However they are worded, all statements below give machine-learned estimates of the named method's results, not calculations or measurements. Some random noise has been added.

If ML-estimated HSE06 is used for the nearest-neighbour pair of an interstitial H atom and the Zn interstitial in zircon, ZrSiO4, the resulting association energy (energy released on pairing, with all species neutral) is about 0.2 eV.
For reference, the ML-estimated HSE06 pair dissociation energy (energy needed to split the neutral pair into isolated neutral defects) for the Te-on-F substitution with the C_i defect as its nearest neighbour in CaF2 (Fm-3m) is 2.3 eV.
The pair binding energy that ML-estimated HSE06 assigns to the nearest-neighbour configuration of the Mn-on-Ga substitution and Te at a site normally held by N in wurtzite GaN (remark: all defects neutral) is 1.7 eV.
If ML-estimated HSE06 is used for an extra Cu atom between lattice sites next to C occupying one O site in SnO2 (remark: all defects neutral), the resulting defect-pair binding energy is about 2.9 eV.
Within ML-estimated HSE06, the neutral complex binding energy for the 1NN complex of the Sb-on-Se substitution with Sr occupying one Zn site in ZnSe comes to 0.3 eV.
This section concerns bulk hexagonal BN containing the Se-on-N substitution and a single Mg atom replacing B as nearest neighbours, whose neutral binding energy (referenced to the two isolated neutral defects, positive if pairing is favoured) in ML-estimated HSE06 is 5.97 eV.
The ML-estimated HSE06 binding energy (drop in energy from two distant neutral defects to one neutral pair) for a single W atom replacing Hf with a vacancy on the O sublattice as its nearest neighbour in HfO2 (P21/c) is 2.14 eV.
Based on ML-estimated HSE06, the binding energy (neutral pair relative to its separate neutral parts, positive if bound) for BN (F-43m) containing the Mo_B substitutional defect and a single Cr atom replacing B as nearest neighbours is estimated at 1.2 eV.
Modelling a single Te vacancy in the first coordination shell of Fe on the Zn sublattice in zinc-blende ZnTe with ML-estimated HSE06, one finds that the neutral-pair binding energy is about 0.6 eV.
The predicted pair stabilization energy (energy saved by combining two neutral defects into a neutral complex) for an extra N atom between lattice sites directly beside one In atom in place of a host Si atom in HfSiO4 (I41/amd), using ML-estimated HSE06, is 2.53 eV.
